Estimates, from a fitted model

# ML-estimated elastic constant c13 [GPa]
I-4 GaSbS4 is 20